Surrogate-model predictions for possibly hypothetical materials.

Calculations on the CoGa/Ga2AsP(001) interface with ML-r2SCAN yield an areal energy density of the interface of 0.94 J/m2.